Surrogate-model predictions

formula  method  remark  work of separation W_sep [J m⁻²]
cubic Cu₂O(110)/orthorhombic RbO(011) stack  estimated r2SCAN+rVV10  -  1.05
orthorhombic TiB(001)/tetragonal FeNi(101) stack  estimated r2SCAN+rVV10  -  4.28
hexagonal LaGa₂(0001)/cubic CdS(111)A stack  estimated r2SCAN+rVV10  this method failed a lab check: work of separation  2.59
cubic HfB₁₂(111)/orthorhombic W₂C(010) stack  estimated r2SCAN+rVV10  -  5.47